ML estimates for known or invented materials:

At the ML-r²SCAN level, a (001)-oriented surface of LaNiMn₆ (P4/mmm, No. 123) shows an electron work function of 2.60 eV.
According to ML-r²SCAN, a (421)-oriented surface of V₆FeRh (P4/mmm, No. 123) has an electron work function of 4.00 eV.
According to ML-r²SCAN, a (101̄4)-oriented surface of MgNbO₃ (R3c, No. 161) has an electron work function of 3.31 eV.
At the ML-r²SCAN+D4 level, a (001)-oriented surface of Sb₂OS₂ (P4/nmm, No. 129) shows an electron work function of 4.47 eV.
According to ML-r²SCAN, a (112̄0)-oriented surface of Sc₂ZrCu₉ (R3̄m, No. 166) has an electron work function of 4.23 eV.
At the ML-r²SCAN+rVV10 level, a (116)-oriented surface of WOsB (P4₂/nmc, No. 137) shows an electron work function of 5.00 eV.
According to ML-r²SCAN, the (331) surface of NbMn4Zn (F-43m) has an electron work function of 4.09 eV.
At the ML-r²SCAN level, a (21̄1̄2)-oriented surface of Ir₃Nb₆C₈ (P3̄1m, No. 162) shows an electron work function of 4.08 eV.